Approximate values: calculated results with some random noise added.

In the case of substitutional N on the O site neighboring substitutional Al on the Hf site in hafnium dioxide (#29), the metastable transition level ε(0/-1) measured down from the CBM from approximate HSE06 hybrid DFT is about 3.80 eV.
The short answer is that the approximate r2SCAN+rVV10 work of separation for PbClF(001) (P4/nmm)/C(100) (Fd3̄m) is 0.08 J/m2.
Question: For Ga for Ge in plane 4 (site 7, with 3 Ge and 1 Si as neighbours) at a contact of amorphous Ti0.50(Si,Ge)0.50 on Si0.5Ge0.5, wide sample 7, what is the E_seg relative to the bulk in approximate HSE06 with spin–orbit coupling? Answer: about 0.0 eV.
Approximate r2SCAN meta-GGA puts the relative energy ΔE (Si site, Si atomic layer 6, main interface site = 0) for an interfacial B_Ge or B_Si defect in the Ge/Si(111) heterostructure (impurity sheet density 1.95×10¹⁴ cm⁻²) at 0.44 eV.
The approximate HSE06 hybrid DFT result for the pairing energy (neutral defects, positive = bound) of Si on Sc's site next to interstitial H in cubic Sc2O3 (Ia-3) is about 3.2 eV.
According to approximate r2SCAN+rVV10 with HSE06 band edges, the valence band offset Ev(film) − Ev(substrate) for K₂PdCl₄(001) (P4/mmm) covered by CaMg₂N₂(101̄1) (P3̄m1) equals about 2.4 eV.
The approximate r2SCAN meta-GGA data give the E_mig for 3D diffusion for vacancy-assisted diffusion of substitutional S on O sites in rhombohedral lanthanum aluminum oxide (#167, doubly positive) as about 1.23 eV.
The approximate r2SCAN+rVV10 with HSE06 band edges value of the conduction band offset Ec(top layer) − Ec(bottom layer) for PtSSe on WSeS is about -0.08 eV.
Question: For the Si₀.₅Ge₀.₅/Si(001) heterojunction with Cl incorporated interstitially at the interface (impurity sheet density 1.69×10¹⁴ cm⁻²) (remark: the alloy is an ordered stand-in), what is the interfacial segregation energy relative to bulk Si₀.₅Ge₀.₅ in approximate HSE06 hybrid DFT? Answer: about 0.0 eV.
For S diffusing interstitially in ordered ferroelectric Hf₀.₅Zr₀.₅O₂ (#7, doubly negative) (remark: In r2SCAN a form with the displaced host atom further from the guest, or the host further rearranged, lies up to 0.2 eV below the lowest compact form), we find the approximate r2SCAN meta-GGA migration barrier ΔEm in all three dimensions (upper limit) to be 2.85 eV.
Our approximate HSE06 hybrid DFT estimate of the transition level ε(0/-1) measured down from the CBM for N on O's site next to a vacancy of Al in alpha-Al2O3 (R-3c) (remark: N_O–v_Al can rearrange into a lower defect) is 5.56 eV.
Using approximate r2SCAN meta-GGA, we find that the interfacial segregation energy relative to bulk GaAs for C substituting for As at the In₀.₂₅Ga₀.₇₅As/GaAs(001) heterointerface (impurity sheet density 1.56×10¹⁴ cm⁻²) is about -0.16 eV.
The entry for the As-doped a-Zr₀.₅₀Si₀.₅₀/Si contact (sample 2, dopant on Si site 1 in plane 4, with 4 Si neighbors) records the approximate r2SCAN (VASP, relaxed) electron injection barrier shift as about -0.28 eV.
Method: approximate r2SCAN+rVV10 with HSE06 band edges; property: conduction band offset Ec(top layer) − Ec(bottom layer); structure: 1L-HfSeS/1L-W₀.₅Mo₀.₅Se₂; value: -0.9 eV.
[approximate HSE06 hybrid DFT] The pairing energy (neutral defects, positive = bound) for P on Ge's site next to Sb on Si's site in zinc-blende SiGe (F-43m, an ordered alloy) is 0.86 eV.
The entry for P42/mnm RuIn3(101) on Pm-3m Ca3BiN(110) records the approximate r2SCAN+rVV10 with HSE06 band edges conduction band offset Ec(film) − Ec(substrate) as -0.3 eV.
